compound & symmetry & method & r2SCAN gap with the coupling [eV] \\
\hline
Sr₂AcSbO₆ & R3̄ & ML-r2SCAN+SOC & 4.3 \\
MgAcTcN₄ & P2₁/m & ML-r2SCAN+SOC & 1.9 \\
RbSrGaF₆ & Imma & ML-r2SCAN+SOC & 6.7 \\
V₂Ge₃O₈ & C2/m & ML-r2SCAN+SOC & 0.9 \\